Machine-learning estimates, not calculations

## LaRh2(100) on a SrTe(100) substrate
surrogate r2SCAN+rVV10 results
remark: this method failed a lab check: work of separation
ideal work of separation (W_sep): 1.2 J m-2

## Cu3NbS4(110) on a SiC(110) (F-43m) substrate
surrogate r2SCAN+rVV10 results
ideal work of separation (W_sep): 1.4 J m-2

## Cmcm Fe3Al2Si4(010) on P-6m2 WC(10-11)
surrogate r2SCAN+rVV10 results
ideal work of separation (W_sep): 4.3 J m-2

## bcc W(100) on a Ca4P2O(001) substrate
surrogate r2SCAN+rVV10 results
remark: this method failed a lab check: work of separation
ideal work of separation (W_sep): 2 J m-2

## PdCu3(100) on a SnTe(100) substrate
surrogate r2SCAN+rVV10 results
remark: this method failed a lab check: work of separation
ideal work of separation (W_sep): 1.8 J m-2

## orthorhombic perovskite-type LaInO3(010)/Al(111) interface
surrogate r2SCAN+rVV10 results
remark: this method failed a lab check: a work of adhesion's change between two substrates
separation work: 2.7 J m-2

## Ir3Ge7(100) on a PdHg(111) substrate
surrogate r2SCAN+rVV10 results
ideal work of separation (W_sep): 2.4 J m-2

## Pmmn CuTe(001) on Pnma NiGe(001)
surrogate r2SCAN+rVV10 results
ideal work of separation (W_sep): 0.7 J m-2

## P63/mmc RhTe(10-11) on P4/mmm CoPt(101)
surrogate r2SCAN+rVV10 results
ideal work of separation (W_sep): 1.9 J m-2

## TiAl-terminated antiperovskite-type Ti3AlN(001)/Co(0001) interface
surrogate r2SCAN+rVV10 results
remark: this method has passed no lab check, and failed one on pairs that react
separation work: 3.7 J m-2

## Ti3AlC(111) on a CaTi2O4(010) substrate
surrogate r2SCAN+rVV10 results
ideal work of separation (W_sep): 3.3 J m-2

## β-NaFeO2-type LiGaO2(010)/CoAl(110) interface
surrogate r2SCAN+rVV10 results
remark: this method failed a lab check: a work of adhesion's change between two substrates
separation work: 1.8 J m-2